Y4Nb2InAl [R-3m, rhombohedral] / ML-DFT-r2SCAN / absorption cross section per unit volume of a small sphere in water from 400 to 700 nm: 15.0 μm²/μm³
Sc6InGa5 [Immm, orthorhombic] / ML-DFT-r2SCAN / absorption cross section per unit volume of a small sphere in water from 400 to 700 nm: 13.5 μm²/μm³